At the ML-DFT-r2SCAN level, AgRu on amorphous Al2O3 (remark: a learned potential made the glass; this method failed a lab check) shows an effective work function of 4.10 eV. At the ML-DFT-r2SCAN level, Tl3Cu on an a-HfO2 substrate (remark: a learned potential made the glass; this method failed a lab check) shows an effective work function of 3.86 eV. At the ML-DFT-r2SCAN level, crystalline Mo3Ni on an a-ZrO2 substrate (remark: a learned potential made the glass; this method failed a lab check) shows an effective work function of 4.01 eV. According to ML-DFT-r2SCAN, crystalline TcTi on amorphous ZrO2 with 4.5 O/nm² between them (remark: a learned potential made the glass; this method failed a lab check) has an effective work function of 3.85 eV. According to ML-DFT-r2SCAN, Zr3Nb on amorphous ZrO2 (remark: a learned potential made the glass; this method failed a lab check) has an effective work function of 3.73 eV. At the ML-DFT-r2SCAN level, crystalline MoTa on an a-SiO2 substrate (remark: a learned potential made the glass; this method failed a lab check) shows an effective work function of 4.15 eV. At the ML-DFT-r2SCAN level, ZrN on an a-ZrO2 substrate (remark: a learned potential made the glass; this method failed a lab check) shows an effective work function of 3.49 eV. According to ML-DFT-r2SCAN, Hf3Si on an a-ZrO2 substrate (remark: a learned potential made the glass; this method failed a lab check) has an effective work function of 3.72 eV.